ML estimates (not calculations)

V3Mn4Ga (10-10) in P63/mmc, No. 194 by ML-r2SCAN -> workfunction 4.3 eV
Ba3P6O6Y8 in P-3, No. 147, nitrogen substituting for oxygen (NO) by ML-r2SCAN with HSE06 band edges (remark: further charges may be stable) -> trap level E_t − E_v (0/-) 0.0 eV
amorphous silicon aluminum oxynitride (Al/(Si+Al) = 0.11, N/(N+O) = 0.3) by ML-r2SCAN (remark: a learned potential made the glass) -> ε(0) 5.5
IrPt2Ga8 in C2/m, No. 12 by ML-r2SCAN -> bulk resistivity at room temperature 36 μΩ cm
Ti(0001)/Si3N4(0001) (α-silicon nitride type) by ML-r2SCAN+rVV10 (remark: this method failed a lab check) -> W_sep 4.1 J/m^2
Zn0.3125Cd0.6875Se/AlP on InP(001) by ML-HSE06 with spin–orbit coupling (remark: this method failed a lab check) -> barrier height for holes going from Zn0.3125Cd0.6875Se to AlP -0.2 eV
SmAgUO5 in P-1, No. 2 by ML-GW (G0W0 from r2SCAN) (remark: 4f levels left out) -> predicted energy band gap 3.3 eV
K3Pb2US6 in C2/m, No. 12 by ML-r2SCAN+rVV10 -> B_0 39 GPa
R-3c LaAlO3(11-20) on I-42d AgGaS2(101) by ML-r2SCAN+rVV10 with HSE06 band edges -> barrier height for holes going from LaAlO3 to AgGaS2 -2.1 eV
SrZrN2 in P21/c, No. 14 by ML-r2SCAN -> B_0 95 GPa
MgHgF4 in C2/c, No. 15 by ML-r2SCAN+rVV10 -> B_0 87 GPa
ZnNbCo2 in P4/mmm by ML-r2SCAN -> ΔH_f -0.1 eV per atom
ZrNi3Zn2 (10-11) in P-3m1, No. 164 by ML-r2SCAN -> workfunction 4.2 eV
amorphous Ta0.85Bi0.15O2.35 by ML-r2SCAN+rVV10 (remark: a learned potential made the glass) -> volumetric mass density 7.8 g/cm^3
LiReMoO6 in R3 by ML-HSE06 -> predicted energy band gap 0.3 eV
La3Ti2O7 in Fmmm, No. 69, neutral oxygen vacancy defect (VO), at the O-rich extreme by ML-r2SCAN+U -> formation enthalpy 6.4 eV
ZrNbC2 (10-14) in R-3m, No. 166 by ML-r2SCAN+rVV10 -> workfunction 3.6 eV
ZnO(0001)B/SiS2(010) interface by ML-r2SCAN+rVV10 with HSE06 band edges -> barrier height for holes going from ZnO to SiS2 1.1 eV
Be3GeAs2S2 in P42nm, No. 102, temperature: 300 by ML-r2SCAN+rVV10 -> isotopically pure average lattice thermal conductivity at room temperature (r2SCAN, BTE) 51 W/mK
Fm-3m PtIn2(111) on I-4 ZnIn2Se4(100) by ML-r2SCAN+rVV10 with HSE06 band edges (remark: this method failed a lab check) -> φ_Bn 0.6 eV
Sn in I41/amd, No. 141, isolated La solute atom by ML-r2SCAN -> heat of solution ΔH_sol from the pure element -1.6 eV
Pt2Cd in Fd-3m, No. 227 by ML-r2SCAN+rVV10 -> ΔH_f -0.3 eV per atom
Cu6I5Br in Cm, (-111) surface by ML-r2SCAN+rVV10 -> specific surface energy 0.2 J/m^2
Sc18SiAsIr15Rh2 in P4/mmm, No. 123 by ML-r2SCAN -> Drude plasma frequency 3.2 eV